# Machine-learning estimates (not simulated directly)

a (10-12)-oriented W4Hf9Se surface (space group #194) was studied in ML-r²SCAN, where its surface energy σ equals 2.14 J m⁻².
Within ML-r²SCAN, the a-SiO2–CoTi interface (remark: a learned potential made the glass; this method failed a lab check) is found to have an EWF of 3.73 eV.
W9Pt3ReCu3Be6 (space group #25) was studied in ML-r²SCAN, where its room-temperature resistivity equals 23.9 μΩ-cm.
Within ML-r²SCAN, amorphous silicon hafnium strontium oxynitride (Hf/(Si+Hf+Sr) = 0.42, Sr/(Si+Hf+Sr) = 0.07, N/(N+O) = 0.43) (remark: a learned potential made the glass) is found to have an ε(0) of 12.8.
Within ML-r²SCAN, ReMn4Ge4 (space group #107) is found to have a plasma energy ħω_p (r2SCAN) of 2.16 eV.
an amorphous SiO2/HfO2 stack with an oxide layer whose cations are 50% praseodymium and 50% zirconium was studied in ML-r²SCAN (remark: a learned potential made the glass; this method failed a lab check; the HfO2 is largely crystalline), where its ΔV_th equals -0.373 V.
Within ML-r²SCAN+U+rVV10, a (111)-oriented Zr8GaBi15O40 surface (space group #1) is found to have an E_vac − E_VBM of 5.56 eV.
the VN (100)/1L PtS2 contact was studied in ML-r²SCAN+rVV10, where its W_ad (unrelaxed) equals 0.95 J m⁻².
the Ta2Se/1L GaS contact was studied in ML-r²SCAN+rVV10, where its W_ad (unrelaxed) equals 0.28 J m⁻².
Within ML-r²SCAN+rVV10, amorphous GeO₂–Ga₂O₃–ZnO (64.4 mol% GeO₂, 13 mol% Ga₂O₃, 22.6 mol% ZnO) (remark: a learned potential made the glass) is found to have an elastic modulus (E) of 73 GPa.
Within ML-HSE06 + spin-orbit coupling, the AlAs0.875P0.125–Al0.75Ga0.25As0.875Sb0.125 heterointerface, (001) orientation, at the in-plane lattice constant of GaAs (remark: this method failed a lab check) is found to have a conduction-band offset (Al0.75Ga0.25As0.875Sb0.125 minus AlAs0.875P0.125) of 0.15 eV.
a (100)-oriented Pd3YP2 surface (space group #12) was studied in ML-r²SCAN, where its work function equals 4.26 eV.
Within ML-r²SCAN with HSE06 band edges, Pd5B2 on a Si (100) substrate, with Hf segregation (remark: this method failed a lab check) is found to have an electron injection barrier of 0.51 eV.
Within an ML model of the study of adsorption in HSE06 (starting from r²SCAN's structures), a (112)-oriented ordered In0.5Al0.5As surface (space group #115) is found to have an energy of adsorption of CO from the Heyd–Scuseria–Ernzerhof (HSE06) functional of -0.54 eV.
amorphous aluminum silicon oxynitride (Si/(Al+Si) = 0.43, N/(N+O) = 0.08) was studied in an ML model of a learned potential, where its mass density ρ_m equals 2.65 g/cc.
Within ML-r²SCAN, La4Ti4In8CoRu3 (space group P31m) is found to have an intraband plasma frequency of 2.00 eV.
Sc2SZn3 (space group #123) was studied in ML-r²SCAN, where its predicted bandgap energy equals 0.00 eV.
Within ML-r²SCAN+rVV10, AgMg (110)/Nb-terminated Nb2AlC (0001) (remark: this method failed a lab check) is found to have a work of separation of 3.17 J m⁻².
Within ML-r²SCAN, Cu4In21Zn2Y13 (space group #131) is found to have an incompressibility of 67 GPa.
monolayer PtTe2 on W(110) was studied in ML-r²SCAN+rVV10, where its W_ad (unrelaxed) equals 1.98 J m⁻².
Within an ML model of the study of a defect (r²SCAN, against HSE06's band edges, with one trapped carrier's self-interaction removed), a nickel-for-aluminum substitution (NiAl) in AlP (space group #216) (remark: further charges may be stable) is found to have a mid-gap defect formation energy in the most favourable chemical-potential limit of 1.88 eV.
a (021)-oriented InCsP2O7 surface (space group #14) (from the bulk band edges) was studied in ML-HSE, where its E_vac − E_VBM equals 8.21 eV.
A magnesium-for-aluminum substitution (MgAl) in Ba8Al10O41B12 (space group #2) was studied in ML-r²SCAN with HSE06 band edges (remark: further charges may be stable), where its acceptor ionization energy (0/-) equals 1.88 eV.
A neutral thulium monovacancy (VTm) in Cu2Tm3Ba2B9O22 (space group #65) (under thulium-rich conditions) was studied in ML-r²SCAN, where its defect formation enthalpy ΔH_f equals 14.18 eV.